# Values estimated by a neural network for possibly hypothetical materials (not first-principles results)

With ML-r2SCAN, we obtain for the Dy2NH2(0001) surface [P-3m1] a work function of 3.15 eV.